Surrogate-model predictions for known or invented materials

an ML model of the study of adsorption in HSE06 (starting from r2SCAN's structures) run on InPd2Cu (Pmc2_1), (010) surface plane finished: energy of adsorption of OH from the Heyd–Scuseria–Ernzerhof (HSE06) functional = 0.38 eV